Compound, Symmetry, Functional, Remark, Result
Fe₆Ge₅Np₃, Immm, ML-r2SCAN meta-GGA, -, magnetisation 0.138 T
CrNbRu₆Y₄, P2/m, ML-r2SCAN meta-GGA, -, states at Fermi level with spin-orbit coupling 0.514 per eV per atom
C₂F₁₁FeMn, Pmm2, ML-r²SCAN+U, -, largest spin moment within a sphere 4.08 μB
PtSn₄Sr₂W₃, P4̄m2, ML-r2SCAN meta-GGA, -, interband ε2 (0.75 eV) 29.3
Ba₂Bi₅Sn, I4mm, ML-r²SCAN+rVV10, -, interband ε2 (1 eV) 39.3
Fe₄InY₅, P4/mmm, ML-r2SCAN meta-GGA, -, universal anisotropy index 0.43
SbSe₂Y₄, I4̄2d, ML-r2SCAN meta-GGA, -, resistivity times mean free path along worst axis 52 ×10⁻¹⁶ Ω m²
amorphous 64.1Nb₂O₅–30.1Li₂O–5.8HfO₂ (mol%), -, ML-r²SCAN+rVV10, a learned potential made the glass, mean bond length 1.975 Å
Mn2N, P-31m, ML-r2SCAN meta-GGA, -, hydrostatic bulk modulus 109 GPa
ordered ScAg₂Ga₀.₅Al₀.₅, Immm, ML-r2SCAN meta-GGA, -, reflectance (550 nm) 50.4 %
Na3V5O14, P31m, ML-r2SCAN meta-GGA, -, isochoric specific heat at 298 K 0.744 J/(g K)
Al₅PdRh, I4mm, ML-r2SCAN meta-GGA, -, interband ε2 (2 eV) 18.4